Approximate values from a learned model for real and hypothetical materials (not calculations).

## amorphous Si94K6 oxide
ML-r2SCAN with HSE06's shift results
remark: a learned potential made the glass; this method failed a lab check
predicted Eg (Tauc): 7.64 eV

## amorphous Y2O3–Nb2O5–HfO2–SiO2 (42.7 mol% Y2O3, 18.5 mol% Nb2O5, 32.3 mol% HfO2, 6.5 mol% SiO2)
ML-r2SCAN with HSE06's shift results
remark: a learned potential made the glass; this method failed a lab check
predicted Eg (Tauc): 4.58 eV

## amorphous Hf0.85B0.15O0.79N0.76
ML-r2SCAN with HSE06's shift results
remark: a learned potential made the glass; this method failed a lab check
predicted Eg (Tauc): 3.34 eV

## amorphous ZrO2–HfO2–Al2O3–Nb2O5 (38 mol% ZrO2, 35.4 mol% HfO2, 13.9 mol% Al2O3, 12.7 mol% Nb2O5)
ML-r2SCAN with HSE06's shift results
remark: a learned potential made the glass; this method failed a lab check
predicted Eg (Tauc): 4.47 eV